Machine-learning estimates, not calculations

## Pm-3n Nb3Te(111) covered by R-3m SrSn2As2(0001)
surrogate r²SCAN+rVV10 results
ideal work of separation: 2.14 J/m2